Q: What does ML-r²SCAN+rVV10 give for monolayer Bi2Te3 on Au(110)?
A: The ideal work of separation (unrelaxed) is 0.90 J m⁻².

Q: What does ML-r²SCAN+rVV10 give for 1L PtSe2 in contact with NiTe2?
A: The ideal work of separation (unrelaxed) is 0.32 J m⁻².

Q: What does ML-r²SCAN+rVV10 give for 1L SnSe in contact with TiC(100)?
A: The ideal work of separation (unrelaxed) is 0.75 J m⁻².

Task: estimate the ML-r²SCAN+rVV10 result for 1L MoTe2 in contact with Pt(111).
Answer: ideal work of separation (unrelaxed) 1.41 J m⁻²